Machine-learning estimates for known or invented materials (not calculations)

With ML-r²SCAN, we obtain for titanium sulfide (Ti₂S₃) (Cc, #9) a reflectance at 450 nm of 31.6 %.
With ML-r²SCAN, we obtain for Y5BaSe6 (C2/m) a reflectance at 450 nm of 8.0 %.
With ML-r²SCAN, we obtain for Mg₁₂Zn₂CuPd₆ intermetallic (R3̄m, #166) a reflectance at 450 nm of 65.9 %.
With ML-r²SCAN, we obtain for Hf2Zn3PdAl2 (P-4m2) a reflectance at 450 nm of 45.8 %.
Calculations on PtSbSe4 (C2/m) with ML-r2SCAN+rVV10 yield a reflectance at 450 nm of 47.1 %.
Calculations on Au₂RuCu₂Ga₄Mg₆ (P6̄2m, #189) with ML-r²SCAN yield a reflectance at 450 nm of 61.1 %.
With ML-r2SCAN+rVV10, we obtain for YCu2Te2 (P63/mmc) a reflectance at 450 nm of 37.9 %.
Calculations on Sr₂Ag₄AlSn₃ intermetallic (P4̄m2, #115) with ML-r²SCAN yield a reflectance at 450 nm of 40.1 %.